Machine-learning estimates, not calculations

4H-SiC [P63mc], nearest-neighbour configuration of Mg substituting for C and Bi at a site normally held by C by estimated HSE06 (remark: shallow levels aren't counted) -> transition level below conduction band (+2/+1) 2.53 eV
HfO2 [Pca21], Ag_Hf-V_O pair by surrogate HSE06 (remark: shallow levels aren't counted) -> 0/-1 transition level relative to the CBM (downward) 4.69 eV
rutile GeO2, Sb occupying one Ge site adjacent to Be occupying one Ge site by surrogate HSE06 (remark: shallow levels aren't counted) -> depth of the +1/0 level below the CBM 3.24 eV
HfZrO4 [Pc], In on Zr's site next to Ti on Hf's site, an ordered alloy by ML-predicted HSE06 (remark: shallow levels aren't counted) -> -2/-3 transition level relative to the CBM (downward) 0.34 eV
baddeleyite (ZrO2), Be on Zr's site next to Hf on Zr's site by surrogate HSE06 (remark: shallow levels aren't counted) -> transition level below conduction band (0/-2) 3.8 eV
α-Al2O3, Sn in place of one Al atom beside a C_Al substitution by ML-predicted HSE06 (remark: shallow levels aren't counted) -> distance of the +2/+1 level below the conduction band 3.73 eV